Y₄Pd₂O₅ (yttrium palladium oxide) in P2/m, #10 by ML-r2SCAN meta-GGA -> interband imaginary permittivity ε″ at 3 eV 3.41